Estimated by a model fitted to DFT

| Compound | Functional | Remark | Result |
|---|---|---|---|
| hexagonal Hf3Al3C5 (0001) on orthorhombic TiSi (110) | estimated r2SCAN+rVV10 | - | ideal work of separation (W_sep) 2.37 J/m2 |
| R-3 CaSnO3(0001) on R-3 Te4O9(0001) | estimated r2SCAN+rVV10 | - | ideal work of separation (W_sep) 0.88 J/m2 |
| Cmce Ga(001) on Pnma CsPbBr3(010) | estimated r2SCAN+rVV10 | this method failed a lab check: work of separation | ideal work of separation (W_sep) 0.45 J/m2 |
| Fm-3m LiBr(110) on R-3c NdAlO3(10-14) | estimated r2SCAN+rVV10 | - | ideal work of separation (W_sep) 0.87 J/m2 |
| Pnma LaRhO3(110) on Fddd RuAl2(101) | estimated r2SCAN+rVV10 | - | ideal work of separation (W_sep) 2.68 J/m2 |
| I4/mcm Nb5Si3(110) on Pm-3m VTc(110) | estimated r2SCAN+rVV10 | - | ideal work of separation (W_sep) 4.98 J/m2 |
| tetragonal Mo3B2 (100) on monoclinic CoGe (001) | estimated r2SCAN+rVV10 | - | ideal work of separation (W_sep) 5.18 J/m2 |
| hexagonal NbB2 (0001) on C49 HfGe2 (010) | estimated r2SCAN+rVV10 | - | ideal work of separation (W_sep) 4.52 J/m2 |
| orthorhombic PdGe (111) on cubic CoSi2 (111) | estimated r2SCAN+rVV10 | - | ideal work of separation (W_sep) 2.35 J/m2 |
| film of CuAu (101) on X2 oxyorthosilicate-structured Y2SiO5 (001) | estimated r2SCAN+rVV10 | this method failed a lab check: a work of adhesion's change between two substrates | separation work 0.88 J/m2 |
| cubic TiN (100) on orthorhombic V6Si5 (110) | estimated r2SCAN+rVV10 | - | ideal work of separation (W_sep) 2.39 J/m2 |
| Cu3Au-type HfIr3 (111) on cubic ZrRh3 (111) | estimated r2SCAN+rVV10 | - | ideal work of separation (W_sep) 5.79 J/m2 |
| Fm-3m NaBr(100) on P-3m1 MgI2(0001) | estimated r2SCAN+rVV10 | - | ideal work of separation (W_sep) 0.17 J/m2 |
| tetragonal FeNi (101) on hexagonal TiB2 (10-11) | estimated r2SCAN+rVV10 | - | ideal work of separation (W_sep) 4.5 J/m2 |
| tetragonal Ni3P (110) on trigonal CaZn2As2 (0001) | estimated r2SCAN+rVV10 | this method failed a lab check: work of separation | ideal work of separation (W_sep) 1.47 J/m2 |
| hexagonal MnAs (10-10) on bct In (110) | estimated r2SCAN+rVV10 | - | ideal work of separation (W_sep) 1.15 J/m2 |
| MgCu2-type HfMo2 (100) on rhombohedral CdCN2 (01-12) | estimated r2SCAN+rVV10 | this method failed a lab check: work of separation | ideal work of separation (W_sep) 2.37 J/m2 |
| La(111) on MgCO3(10−14) (calcite structure) | estimated r2SCAN+rVV10 | this method failed a lab check: a work of adhesion's change between two substrates | separation work 0.63 J/m2 |
| Pm-3n W(110) on P63/mmc LiNbO2(0001) | estimated r2SCAN+rVV10 | this method failed a lab check: work of separation | ideal work of separation (W_sep) 1.3 J/m2 |
| hexagonal Ru (10-10) on trigonal Ta2C (0001) | estimated r2SCAN+rVV10 | - | ideal work of separation (W_sep) 6.41 J/m2 |
| rhombohedral HgIn (01-12) on chalcopyrite CuInTe2 (103) | estimated r2SCAN+rVV10 | this method failed a lab check: work of separation | ideal work of separation (W_sep) 0.82 J/m2 |
| film of Nb (110) on In2O3 (11−20) (corundum type) | estimated r2SCAN+rVV10 | this method failed a lab check: a work of adhesion's change between two substrates | separation work 3.6 J/m2 |
| tetragonal Hf5Te4 (110) on tetragonal Mo3B2 (100) | estimated r2SCAN+rVV10 | - | ideal work of separation (W_sep) 2.47 J/m2 |
| tetragonal Ba3SiO5 (001) on monoclinic TaON (100) | estimated r2SCAN+rVV10 | - | ideal work of separation (W_sep) 1.59 J/m2 |
| Cmcm MgTi2O5(110) on P-31m CaSb2O6(10-12) | estimated r2SCAN+rVV10 | - | ideal work of separation (W_sep) 1.38 J/m2 |
| tetragonal NbTe4 (111) on cubic Ir (111) | estimated r2SCAN+rVV10 | - | ideal work of separation (W_sep) 2.3 J/m2 |
| I4/mcm TiSb2(110) on I4/mmm Ba2ZnN2(001) | estimated r2SCAN+rVV10 | this method failed a lab check: work of separation | ideal work of separation (W_sep) 0.98 J/m2 |
| P4/mmm FePt(101) on I4/mmm CaO2(001) | estimated r2SCAN+rVV10 | this method failed a lab check: work of separation | ideal work of separation (W_sep) 3.72 J/m2 |
| rhombohedral Ni3C (10-14) on hexagonal Tb (10-11) | estimated r2SCAN+rVV10 | - | ideal work of separation (W_sep) 4.44 J/m2 |
| Cmcm Nb2B3(010) on Fm-3m PbTe(110) | estimated r2SCAN+rVV10 | this method failed a lab check: work of separation | ideal work of separation (W_sep) 1.82 J/m2 |
| Fm-3m Rh2P(100) on P41212 MgAs4(100) | estimated r2SCAN+rVV10 | this method failed a lab check: work of separation | ideal work of separation (W_sep) 2.98 J/m2 |
| B2 TbZn (111) on β-ThCl4 (100) | estimated r2SCAN+rVV10 | this method failed a lab check: work of separation | ideal work of separation (W_sep) 1.43 J/m2 |